ML-r2SCAN+U gives orthorhombic TaNbVCoSn3O11 in P2_12_12_1 (at 300 K) a c-axis lattice thermal conductivity of 1.3 W m-1 K-1.